Estimates for ideal, clean interfaces

Formula & Functional & Remark & Result \\
\hline
orthorhombic TiSi(110)/hexagonal TiB$_{2}$(10-12) junction & surrogate r2SCAN+rVV10 & - & ideal work of separation (W$_{sep}$) 3.2 J/m2 \\
hexagonal La(0001)/cubic NbN(100) junction & surrogate r2SCAN+rVV10 & - & ideal work of separation (W$_{sep}$) 2.4 J/m2 \\
cubic TiN(100)/tetragonal IrO$_{2}$(110) junction & surrogate r2SCAN+rVV10 & - & ideal work of separation (W$_{sep}$) 2.7 J/m2 \\
Sr(111) on NaTaO3(010) (orthorhombic perovskite structure) & surrogate r2SCAN+rVV10 & this method failed a lab check: a work of adhesion's change between two substrates & separation work 1 J/m2 \\
tetragonal TaP(101)/rhombohedral PtCoO$_{2}$(11-20) junction & surrogate r2SCAN+rVV10 & - & ideal work of separation (W$_{sep}$) 2.8 J/m2 \\
orthorhombic LaRh(001)/cubic RuS$_{2}$(100) junction & surrogate r2SCAN+rVV10 & this method failed a lab check: work of separation & ideal work of separation (W$_{sep}$) 2.1 J/m2 \\
monoclinic Ba$_{2}$ZnO$_{3}$(001)/cubic LiF(100) junction & surrogate r2SCAN+rVV10 & - & ideal work of separation (W$_{sep}$) 0.5 J/m2 \\
Al(001) on TiO2(101) (rutile structure) & surrogate r2SCAN+rVV10 & this method failed a lab check: a work of adhesion's change between two substrates & separation work 1.4 J/m2 \\
Pm-3m LaSn3(100) on Fm-3m LaBi(100) & surrogate r2SCAN+rVV10 & - & ideal work of separation (W$_{sep}$) 1.4 J/m2 \\
orthorhombic ScSi(010)/tetragonal Si$_{3}$Ge(112) [diamond structure (110)] junction & surrogate r2SCAN+rVV10 & this method failed a lab check: work of separation & ideal work of separation (W$_{sep}$) 2.1 J/m2 \\
Pm-3m VIr3(110) on Pnnm NiSb2(010) & surrogate r2SCAN+rVV10 & - & ideal work of separation (W$_{sep}$) 3.3 J/m2 \\
monoclinic LaVO$_{4}$(001)/monoclinic LuNbO$_{4}$(22-1) junction & surrogate r2SCAN+rVV10 & - & ideal work of separation (W$_{sep}$) 1.3 J/m2 \\
Os(0001) on an α-silicon nitride-type Si$_{3}$N$_{4}$(0001) substrate & surrogate r2SCAN+rVV10 & this method failed its lab check & separation work 2.2 J/m2 \\
P63/mmc Co(0001) on P6222 TaGe2(0001) & surrogate r2SCAN+rVV10 & - & ideal work of separation (W$_{sep}$) 3.8 J/m2 \\
tetragonal Cu$_{2}$ZnSnS$_{4}$(100)/tetragonal Sr$_{3}$Ti$_{2}$O$_{7}$(001) junction & surrogate r2SCAN+rVV10 & - & ideal work of separation (W$_{sep}$) 0.4 J/m2 \\
rhombohedral B$_{6}$As(0001)/monoclinic V$_{2}$O$_{5}$(001) junction & surrogate r2SCAN+rVV10 & - & ideal work of separation (W$_{sep}$) 1.9 J/m2 \\